Estimated by a model fitted to DFT

We ran ML-estimated r²SCAN+rVV10 on the Zr2Si(001)/MoSi2(001) interface and found that its W_sep is 4.3 J/m2.

We ran ML-estimated r²SCAN+rVV10 on the Zr5Al3C(10-10)/hexagonal La(0001) interface and found that its W_sep is 2.4 J/m2.

When the CoSi2(110)/Ge2ON2(100) interface is calculated with ML-estimated r²SCAN+rVV10 (remark: this method failed a lab check: work of separation), the W_sep is 3 J/m2.

We ran ML-estimated r²SCAN+rVV10 on P4/mbm Nb3B2(100) on Pnnm NiSb2(010) and found that its W_sep is 2.9 J/m2.

When the WC(10-10)/Sr3P4(010) interface is calculated with ML-estimated r²SCAN+rVV10 (remark: this method failed a lab check: work of separation), the W_sep is 1.7 J/m2.

We ran ML-estimated r²SCAN+rVV10 on the BaPd(111)/Ca2PI(10-14) interface (remark: this method failed a lab check: work of separation) and found that its W_sep is 0.7 J/m2.

We ran ML-estimated r²SCAN+rVV10 on the ThNi2(10-11)/TbHg(110) interface and found that its W_sep is 2.5 J/m2.

We ran ML-estimated r²SCAN+rVV10 on the FePt(001)/HoTl(100) interface and found that its W_sep is 4.1 J/m2.

When Pm-3m HoTl(110) on Ia-3 In2O3(110) is calculated with ML-estimated r²SCAN+rVV10 (remark: this method failed a lab check: work of separation), the W_sep is 3.2 J/m2.

When Pm-3m HoTl(100) on P6/mmm YSi2(10-10) is calculated with ML-estimated r²SCAN+rVV10, the W_sep is 2.6 J/m2.

We ran ML-estimated r²SCAN+rVV10 on the NbIr3(110)/ScGe(111) interface and found that its W_sep is 4.1 J/m2.

When the SrCN2(01-12)/Ta3N5(110) interface is calculated with ML-estimated r²SCAN+rVV10, the W_sep is 1.3 J/m2.

When Fm-3m InTe(111) on Pm-3m MgAu(111) is calculated with ML-estimated r²SCAN+rVV10, the W_sep is 1.3 J/m2.

When the Nb3Sn(110)/Cs(110) interface is calculated with ML-estimated r²SCAN+rVV10, the W_sep is 1 J/m2.

We ran ML-estimated r²SCAN+rVV10 on I4/mmm Sr2TiO4(110) on I41/a SrMoO4(101) and found that its W_sep is 1.1 J/m2.

When the YCu5(10-10)/NiSi(001) interface is calculated with ML-estimated r²SCAN+rVV10, the W_sep is 3.4 J/m2.

When the TiB2(10-12)/CaO(100) interface is calculated with ML-estimated r²SCAN+rVV10 (remark: this method failed a lab check: work of separation), the W_sep is 1.3 J/m2.

When the TiCoSb(110)/Ge(100) interface is calculated with ML-estimated r²SCAN+rVV10, the W_sep is 2.5 J/m2.

We ran ML-estimated r²SCAN+rVV10 on the GdSb(100)/Ta4N5(001) interface and found that its W_sep is 1.8 J/m2.

When the PbTe(100)/SrMg2Bi2(10-11) interface is calculated with ML-estimated r²SCAN+rVV10, the W_sep is 0.7 J/m2.

We ran ML-estimated r²SCAN+rVV10 on the InAs(100)/AlSb(110) interface and found that its W_sep is 0.9 J/m2.

We ran ML-estimated r²SCAN+rVV10 on Sb(0001) on Si-ended Mo5Si3(110) (W5Si3 structure) (remark: this method has passed no lab check, and failed one on pairs that react) and found that its W_sep is 1 J/m2.

When the Zr(0001)/Ti6O(0001) interface is calculated with ML-estimated r²SCAN+rVV10, the W_sep is 3.9 J/m2.

When the MgH2(110)/tetragonal GeO2(110) interface is calculated with ML-estimated r²SCAN+rVV10, the W_sep is 2.2 J/m2.

When Co(0001) on anti-rutile-type Ti2N(110) is calculated with ML-estimated r²SCAN+rVV10 (remark: this method has passed no lab check, and failed one on pairs that react), the W_sep is 3.6 J/m2.

When the Ti3AlC2(0001)/PbSb2O6(11-20) interface is calculated with ML-estimated r²SCAN+rVV10 (remark: this method failed a lab check: work of separation), the W_sep is 4.9 J/m2.

We ran ML-estimated r²SCAN+rVV10 on the 4H SiC(10-10)/P(010) interface and found that its W_sep is 1.2 J/m2.

We ran ML-estimated r²SCAN+rVV10 on Hf(0001) on pseudobrookite-type Ta3N5(110) (remark: this method failed its lab check) and found that its W_sep is 3.2 J/m2.

When the Y2GeO5(20-1)/ε-GaSe(0001) interface is calculated with ML-estimated r²SCAN+rVV10, the W_sep is 0.4 J/m2.

When the ThSe(100)/Co2FeAl(110) interface is calculated with ML-estimated r²SCAN+rVV10, the W_sep is 2.6 J/m2.

When P63/mmc C(0001) on I-42d AgGaS2(110) is calculated with ML-estimated r²SCAN+rVV10 (remark: this method failed a lab check: work of separation), the W_sep is 0.2 J/m2.

We ran ML-estimated r²SCAN+rVV10 on the rhombohedral LaAlO3(0001)/CsICl2(01-12) interface and found that its W_sep is 0.4 J/m2.